# Learned estimates of DFT results for possibly hypothetical materials

ML-r²SCAN+D4 run on triclinic Al2O11Si4 in P-1 finished: formation energy = -3.08 eV/atom
ML-r2SCAN run on tetragonal InPtRhSc in I-4m2 finished: formation energy = -0.97 eV/atom